Surrogate-model predictions

wurtzite BeO, Ge on Be's site next to S on O's site | ML-HSE06 (remark: shallow levels aren't counted) | ε(0/-2) − E_V 7.95 eV
bulk 2H-WS2, Cl at a site normally held by S paired with a single Cu interstitial at nearest-neighbour distance | ML-estimated HSE06 (remark: shallow levels aren't counted) | +1/0 level, VBM-referenced 0.75 eV
3C-SiC (space group F-43m), substitutional germanium on the silicon sublattice paired with a carbon vacancy | ML-estimated HSE06 (remark: shallow levels aren't counted) | ε(+1/0) above the valence band maximum 1.85 eV
β-Si3N4, nearest-neighbor pair of a Li interstitial and a vacant Si site | ML-HSE06 (remark: shallow levels aren't counted) | (-2/-3) level measured from the valence band maximum 2.39 eV
wurtzite GaN (space group P63mc), one F atom in an interstitial position immediately neighbouring one N atom in an interstitial position | estimated HSE06 (remark: shallow levels aren't counted) | location of ε(+1/0) above the valence band edge 1.12 eV
alpha-quartz GeO2 (space group P3121), P_O-Ti_Ge complex | surrogate HSE06 (remark: shallow levels aren't counted) | thermodynamic 0/-1 level above the valence band 3.52 eV
crystalline InGaZnO4, with Ga and Zn ordered in rows, beryllium replacing a gallium atom next to interstitial fluorine | ML-HSE06 (remark: shallow levels aren't counted) | transition level above valence band (-1/-2) 1.8 eV
quartz (SiO2) (space group P3221), V_O-Be_i pair | surrogate HSE06 (remark: shallow levels aren't counted) | transition level above valence band (+2/+1) 4.06 eV
HfZrO4 (space group Pc), Ca substituting for Hf paired with a Ti atom occupying a Zr site, an ordered alloy | ML-predicted HSE06 (remark: shallow levels aren't counted) | ε(0/-2) above the valence band maximum 1.21 eV
bulk hexagonal BN, substitutional nitrogen on the boron sublattice paired with interstitial lithium | surrogate HSE06 (remark: shallow levels aren't counted) | E(+1/0) − E_VBM 3.03 eV
hafnon, HfSiO4, Fe on Hf's site next to Zr on Si's site | surrogate HSE06 (remark: shallow levels aren't counted) | ε(-1/-2) − E_V 4.21 eV
fluorite CaF2, Ga_Ca-Ga_F pair | ML-HSE06 (remark: shallow levels aren't counted) | transition level above valence band (0/-2) 8 eV
beta-Ga2O3, nearest-neighbor pair of Ge replacing a Ga atom and a C atom occupying an O site | ML-predicted HSE06 (remark: shallow levels aren't counted) | position of the +5/+1 level above the VBM 1.95 eV
sinoite (Si2N2O), complex of Mg occupying one Si site and one C atom in place of a host O atom at nearest-neighbour separation | ML-estimated HSE06 (remark: shallow levels aren't counted) | (0/-1) level measured from the valence band maximum 2.48 eV
rutile SnO2, 1NN complex of Se on the O sublattice with the Zr-on-Sn substitution | ML-estimated HSE06 (remark: shallow levels aren't counted) | transition level above valence band (+5/+4) 0.19 eV
zinc-blende ZnTe, 1NN complex of substitutional In on the Zn site with Zr occupying one Zn site | surrogate HSE06 (remark: shallow levels aren't counted) | thermodynamic +3/+1 level above the valence band 0.96 eV
ZrSiO4 (space group I41/amd), nearest-neighbour pair of the Y-on-Zr substitution and Ge at a site normally held by Si | ML-estimated HSE06 (remark: shallow levels aren't counted) | 0/-1 level relative to the VBM 0.5 eV
monoclinic HfO2, Ba_Hf-Re_Hf complex | ML-HSE06 (remark: shallow levels aren't counted) | -3/-4 ionization level above the VBM 5.61 eV
α-Al2O3, Si_Al-Ta_Al complex | ML-estimated HSE06 (remark: shallow levels aren't counted) | ε(0/-1) above the valence band maximum 6.55 eV
bixbyite In2O3, Ca on In's site next to P on O's site | ML-HSE06 (remark: shallow levels aren't counted) | transition level above valence band (+2/0) 2.27 eV
c-Si, Cl at an interstitial site next to Au at a site normally held by Si | surrogate HSE06 (remark: shallow levels aren't counted) | ε(+2/+1) referenced to the valence band edge 0.01 eV
zinc-blende InP, nearest-neighbour configuration of a single Zr atom replacing In and S substituting for P | ML-estimated HSE06 (remark: shallow levels aren't counted) | position of the +2/0 level above the VBM 1.28 eV
wurtzite ZnO (space group P63mc), interstitial Cu as a nearest neighbour of the Si_Zn substitutional defect | estimated HSE06 (remark: shallow levels aren't counted) | +3/+1 level relative to the VBM 2.3 eV
diamond, nearest-neighbor pair of a F interstitial and Sn on the C site | surrogate HSE06 (remark: shallow levels aren't counted) | transition level above valence band (0/-1) 1 eV